Approximate values: calculated results with some random noise added.

The approximate HSE06 value of the binding energy (positive if they attract) (between neutral defects) for the F–Si complex (F_O–Si_Hf) in HZO (Pc, an ordered alloy) is 0.96 eV.
Using approximate r2SCAN+rVV10 with HSE06 band edges, we find that the hole barrier for zinc-blende ZnTe(110) with a tetragonal Ta5Si3(110) overlayer (remark: this method failed a lab check: a barrier's change between two metals on one substrate) is 0.7 eV.
In the approximate HSE06+SOC description of substitutional Ga on Si site 1 (2 Ge and 2 Si neighbors) in layer 1 of the a-Ti0.50(Si,Ge)0.50/Si0.5Ge0.5 interface (sample 13), the shift of the electron barrier is -0.1 eV.
Note that the approximate r2SCAN+rVV10 with HSE06 band edges conduction offset (film less substrate) for tetragonal TeO2(100)/X1-La2SiO5(10-1) is about -1.73 eV.
If you need the electron barrier for α-Cr2O3(0001) with a cubic AuZn(111) overlayer (remark: this method failed a lab check: a barrier's change between two metals on one substrate), approximate r2SCAN+rVV10 with HSE06 band edges gives 1.7 eV.
For a system consisting of substitutional P on Ge or Si sites at the Ge/Si0.25Ge0.75(001) interface (1.59×10¹⁴ per cm²) (remark: the alloy is an ordered stand-in), the approximate r²SCAN segregation energy (from the interior of Si0.25Ge0.75) is about 0.07 eV.
With exchange and correlation described by approximate HSE06, the metastable transition level below conduction band (-3/-4) for the La–W complex (La_Hf–W_Hf) in HZO (Pc, an ordered alloy) (remark: some electrons of La_Hf–W_Hf(-4) may be the host's own) is about 0.48 eV.
As for Se substituting for Si in plane 2 (site 1, 4 Si neighbors) at the a-Pt0.50Si0.50/Si interface, sample 1, the shift of the electron barrier with approximate HSE06+SOC comes out at -0.97 eV.
If approximate r2SCAN (VASP, relaxed, k points: 6) is used for substitutional Ga on Si site 1 (2 Ge and 2 Si neighbors) in layer 1 of the a-Ti0.50(Si,Ge)0.50/Si0.5Ge0.5 interface (sample 11), the resulting shift of the electron barrier is 0.55 eV.
Approximate HSE06 | the Al–Si complex (Al_Hf–Si_Hf) in polar orthorhombic hafnia (Pca21) | binding energy (positive if they attract) (Al_Hf(-1) + Si_Hf(0) → Al_Hf–Si_Hf(-1)) | 0.64 eV
What does approximate r²SCAN give for the upper bound on the migration barrier (within the (1 0 0) plane) of N interstitial migration in orthorhombic yttrium trifluoride (Pnma, -3 charge state) (remark: r2SCAN's barrier changed by +0.31 eV from the smaller supercell to the larger, so it may not be converged in the cell's size)? 1.3 eV.
The shift of the electron barrier that approximate r2SCAN (VASP, relaxed) assigns to Sb substituting for Si in plane 4 (site 1, 4 Si neighbors) at the a-Ti0.50Si0.50/Si interface, sample 17 is about -0.59 eV.
Approximate HSE06 predicts the transition level above valence band (0/-2) for F on O's site next to La on Hf's site in HfO2 (Pca21) to be about 5.4 eV.
[approximate HSE06] The segregation energy (from the interior of Si) for substitutional Se on Ge or Si sites at the Si0.75Ge0.25/Si(001) interface (1.69×10¹⁴ per cm²) (remark: the alloy is an ordered stand-in) is -0.04 eV.
